compound & space group & method & remark & result \\
\hline
La$_{12}$NiB$_{3}$P$_{2}$Ir$_{5}$ & R3m, No. 160 & ML-r2SCAN+rVV10 & - & root mean square (RMS) electron velocity on the Fermi surface 1.94 ×10⁵ m/s \\
MnAlH2N4O6 & P-1 & ML-r2SCAN meta-GGA & - & vibrational contribution to the free energy at 600 K 43 meV per atom \\
Rb$_{8}$OBr$_{3}$F$_{3}$ & R-3m, No. 166 & ML-r2SCAN meta-GGA & - & r2SCAN gap without SOC 1.78 eV \\
SrGe on c-BN(110) & - & ML-r2SCAN with HSE06 band edges & this method failed a lab check & p-SBH 4.21 eV \\